Ag1 Ta1 (C2/m) was studied in ML-r²SCAN+rVV10, where its reflectivity (650 nm) equals 61.1 %.

Within ML-r²SCAN, Na3MnB16 (P4/mbm) is found to have a reflectivity (650 nm) of 26.3 %.